# Properties predicted by machine learning

We ran ML-r²SCAN+rVV10 on the Ni(111)–PbI₂ monolayer interface and found that its unrelaxed work of separation is 0.59 J/m².